Neural-network predictions for possibly hypothetical materials (not calculations).

[an ML model of the study of adsorption in HSE06 (starting from r2SCAN+rVV10's structures)] Bi6InH12 in R-3, (10-11) surface: adsorption energy of H by HSE06 = 0.12 eV